Estimates for ideal, clean interfaces

Formula  Theory  Remark  W_sep [J m⁻²]
Xe (110) on a Si3Ge (112) [diamond structure (110)] substrate  ML-estimated r²SCAN+rVV10  -  0.19
C-terminated Ti3AlC (001) with a Cd (0001) overlayer  ML-estimated r²SCAN+rVV10  this method has passed no lab check, and failed one on pairs that react  1.7
Re (10-11) on a Cu3NbSe4 (100) substrate  ML-estimated r²SCAN+rVV10  this method failed a lab check: work of separation  2.13
ZrGe2 (001) on a Ta2B (101) substrate  ML-estimated r²SCAN+rVV10  -  3.48
Cmcm ZrGe2(010) on I-42d ZnSiAs2(100)  ML-estimated r²SCAN+rVV10  this method failed a lab check: work of separation  1.42
YSi (001) on a BaWO4 (101) substrate  ML-estimated r²SCAN+rVV10  this method failed a lab check: work of separation  0.98
Al (100) on a Mo5Ge3 (110) substrate  ML-estimated r²SCAN+rVV10  -  3.23
polar orthorhombic hafnia-structured HfO2 (210) with an AgMg (110) overlayer  ML-estimated r²SCAN+rVV10  this method failed a lab check: a work of adhesion's change between two substrates  1.32
WC (10-10) on a MnPd (101) substrate  ML-estimated r²SCAN+rVV10  -  3.24
Co2MnGa (111) on a Ti3AlN (100) substrate  ML-estimated r²SCAN+rVV10  -  4.35
Sc(0001) on HfGeO4(112) (scheelite structure)  ML-estimated r²SCAN+rVV10  this method failed a lab check: a work of adhesion's change between two substrates  3.55
Y2C (0001) on a HfW2 (111) substrate  ML-estimated r²SCAN+rVV10  -  3.25